Predictions of a model fitted to DFT (not calculations):

We ran ML-r2SCAN meta-GGA on the MnCo3B2 (100) surface [Cmmm] and found that its specific surface energy is 2.8 J/m^2.
We ran ML-r2SCAN meta-GGA on the Ta2WMo2Si3 (010) surface [Ibam] and found that its specific surface energy is 2.6 J/m^2.
We ran ML-r2SCAN+rVV10 on the (010) surface of CuCdGe3As5 [Cc] and found that its specific surface energy is 0.8 J/m^2.
We ran ML-r2SCAN+rVV10 on the (10-17) surface of MgHoSe2 [R-3m] and found that its specific surface energy is 0.7 J/m^2.
When the CoGe32Si31 (111) surface [P-43m] is calculated with ML-r2SCAN meta-GGA, the specific surface energy is 1.4 J/m^2.
When the bismuth orthoarsenate (101) surface [I4_1/amd] is calculated with ML-r2SCAN meta-GGA, the specific surface energy is 0.5 J/m^2.
We ran ML-r2SCAN meta-GGA on the La2FGe2 (001) surface [C2/m] and found that its specific surface energy is 0.7 J/m^2.
When the (013) surface of MoCuSe2 [Pnma] is calculated with ML-r2SCAN+D4, the specific surface energy is 0.5 J/m^2.